P-3m1 CaCd2As2(0001) on Cmc21 BaZnF4(010) / ML-r²SCAN+rVV10 with HSE06 band edges / E_v(CaCd2As2) - E_v(BaZnF4): 5.51 eV
AlInP2 (100) [zincblende (110)] grown on Ge (111) / ML-r²SCAN+rVV10 with HSE06 band edges / E_v(AlInP2) - E_v(Ge): -1.23 eV
SrSiO3 (100) grown on Ge (110) / ML-r²SCAN+rVV10 with HSE06 band edges / E_v(SrSiO3) - E_v(Ge): -4.02 eV
P63/mmc MoTe2(0001) on I-42d ZnSiAs2(110) / ML-r²SCAN+rVV10 with HSE06 band edges / E_v(MoTe2) - E_v(ZnSiAs2): 0.14 eV
AlGaN2 (010) [wurtzite (10-10)] grown on GaAs (110), lattice match 2 / ML-r²SCAN+rVV10 with HSE06 band edges / E_v(AlGaN2) - E_v(GaAs): -1.98 eV
Im-3 IrP3(110) on Fm-3m SrCl2(110) / ML-r²SCAN+rVV10 with HSE06 band edges / E_v(IrP3) - E_v(SrCl2): 4.35 eV
AgInSe2 (110) grown on Nd2O2S (0001) / ML-r²SCAN+rVV10 with HSE06 band edges (remark: 4f levels left out) / E_v(AgInSe2) - E_v(Nd2O2S): 0.85 eV
GeSe (001) grown on Ca2Ta2O7 (100) / ML-r²SCAN+rVV10 with HSE06 band edges / E_v(GeSe) - E_v(Ca2Ta2O7): 1.76 eV
MgS (100) grown on InGaN2 (010) [wurtzite (10-10)], lattice match 2 / ML-r²SCAN+rVV10 with HSE06 band edges / E_v(MgS) - E_v(InGaN2): -0.38 eV
CaO (100) grown on SnO2 (100), lattice match 2 / ML-r²SCAN+rVV10 with HSE06 band edges / E_v(CaO) - E_v(SnO2): 2.71 eV
CdZnTe2 (100) [zincblende (110)] grown on TiO2 (100) [P42/mnm] / ML-r²SCAN+rVV10 with HSE06 band edges / E_v(CdZnTe2) - E_v(TiO2): 2.69 eV
B (11-20) grown on TbN (100) / ML-r²SCAN+rVV10 with HSE06 band edges (remark: 4f levels left out) / E_v(B) - E_v(TbN): 1.03 eV
GaP (110) grown on Sb2Se3 (101) / ML-r²SCAN+rVV10 with HSE06 band edges / E_v(GaP) - E_v(Sb2Se3): 0.27 eV
RbTmS2 (10-14) grown on ZrMo2O8 (20-1) / ML-r²SCAN+rVV10 with HSE06 band edges (remark: 4f levels left out) / E_v(RbTmS2) - E_v(ZrMo2O8): 3.00 eV
Cu2CdGeS4 (110) grown on ZnSiN2 (100) / ML-r²SCAN+rVV10 with HSE06 band edges / E_v(Cu2CdGeS4) - E_v(ZnSiN2): 1.34 eV
Al4CO4 (010) grown on Ge (110), lattice match 2 / ML-r²SCAN+rVV10 with HSE06 band edges / E_v(Al4CO4) - E_v(Ge): -3.40 eV
SiC (110) [F-43m] grown on BiPO4 (10-10) / ML-r²SCAN+rVV10 with HSE06 band edges / E_v(SiC) - E_v(BiPO4): 1.93 eV
NaCl (100) grown on Mg3Nb6O11 (0001) / ML-r²SCAN+rVV10 with HSE06 band edges / E_v(NaCl) - E_v(Mg3Nb6O11): -4.71 eV
BaZrO3 (100) grown on SnO2 (100), lattice match 3 / ML-r²SCAN+rVV10 with HSE06 band edges / E_v(BaZrO3) - E_v(SnO2): 0.98 eV
Fm-3m Rb2PtCl6(111) on P42/mnm SnO2(101) / ML-r²SCAN+rVV10 with HSE06 band edges / E_v(Rb2PtCl6) - E_v(SnO2): 0.35 eV
Bi2Te3 (0001) grown on Na3P (0001), lattice match 2 / ML-r²SCAN+rVV10 with HSE06 band edges / E_v(Bi2Te3) - E_v(Na3P): -0.70 eV
NaHoS2 (0001) grown on Sb2TeSe2 (0001) / ML-r²SCAN+rVV10 with HSE06 band edges (remark: 4f levels left out) / E_v(NaHoS2) - E_v(Sb2TeSe2): 0.34 eV
LaOBr (001) grown on Ta3N5 (001) / ML-r²SCAN+rVV10 with HSE06 band edges / E_v(LaOBr) - E_v(Ta3N5): -3.00 eV
ZnSiO3 (110) grown on Sr2NI (10-14) / ML-r²SCAN+rVV10 with HSE06 band edges / E_v(ZnSiO3) - E_v(Sr2NI): -3.47 eV
SnF4 (001) grown on LiI (100) / ML-r²SCAN+rVV10 with HSE06 band edges / E_v(SnF4) - E_v(LiI): -5.38 eV
InAs (100) grown on InN (10-10) / ML-r²SCAN+rVV10 with HSE06 band edges / E_v(InAs) - E_v(InN): 1.01 eV
BaSe (100) grown on BaMg2P2 (0001) / ML-r²SCAN+rVV10 with HSE06 band edges / E_v(BaSe) - E_v(BaMg2P2): -0.95 eV
RuAl2 (101) grown on rhombohedral Al2O3 (0001) / ML-r²SCAN+rVV10 with HSE06 band edges / E_v(RuAl2) - E_v(Al2O3): 4.58 eV
SrAgP (10-10) grown on MgSe (100) / ML-r²SCAN+rVV10 with HSE06 band edges / E_v(SrAgP) - E_v(MgSe): 2.00 eV
MgAl2O4 (110) grown on KI (100) / ML-r²SCAN+rVV10 with HSE06 band edges / E_v(MgAl2O4) - E_v(KI): -1.36 eV
hexagonal MoS2 (0001) grown on PbSe (111) / ML-r²SCAN+rVV10 with HSE06 band edges / E_v(MoS2) - E_v(PbSe): -1.13 eV
Fd-3m ZnAl2O4(110) on F-43m ZnSe(110) / ML-r²SCAN+rVV10 with HSE06 band edges / E_v(ZnAl2O4) - E_v(ZnSe): -2.48 eV